The following values are all machine-learning estimates of the named functional's results, rather than calculations or measurements. Some random noise has been added.

Using ML-estimated r2SCAN, we find that the work of adhesion (energy per area to part the interface into relaxed surfaces, leaving the impurity where the energy is lower) for Mo(110)/KCl(001) (rock salt structure) with 4.6 atoms/nm² of Cl between film and substrate (remark: not checked against measurements) is 0.1 J/m2.
For the neutral complex binding energy of interstitial Al and the W_Al substitutional defect on neighbouring sites in AlN, ML-estimated HSE06 yields about -0.69 eV.
According to ML-estimated r2SCAN, the segregation energy per dopant atom for ZrSi2 on Ge(001) with an interstitial Na atom at the interface (remark: an idealized interface) equals about -1.63 eV.
Here the neutral-state binding energy for a defect pair in HfSiO4 with an interstitial Cu atom next to the Pt interstitial is given by ML-estimated HSE06 as 1.2 eV.
ML-estimated HSE06 | the nearest-neighbour configuration of N on the Mo sublattice and an added H atom on top of the layer in monolayer MoTe2 | neutral-pair binding energy (positive when the pair is more stable than its separate neutral parts) | 2.50 eV
For Br substituting for Si immediately neighbouring a single O interstitial in Si (Fd-3m), the neutral-pair binding energy expected from ML-estimated HSE06 is 1.3 eV.
Here the binding energy (drop in energy from two distant neutral defects to one neutral pair) for the nearest-neighbour configuration of the C-on-Ge substitution and a single Sb atom replacing Ge in SiGe, ordered as zinc blende (the real alloy is random) is given by ML-estimated HSE06 as 0.2 eV.
In ML-estimated r2SCAN, the segregation energy (negative when the best interface site is more stable than a site inside the semiconductor) associated with an interface between CoSi2 and Ge(110) containing interstitial Ti (remark: an idealized interface) is -3.5 eV.
We report the ML-estimated HSE06 binding energy (drop in energy from two distant neutral defects to one neutral pair) for Pd at a site normally held by Ge next to interstitial Ti in rutile GeO2 as 3.5 eV.
For the P_Si substitutional defect sitting between the amorphous TaYO4 film and the Si(001) surface (remark: an idealized interface; a learned potential made the glass), ML-estimated r2SCAN gives the interfacial dopant segregation energy as -0.8 eV.
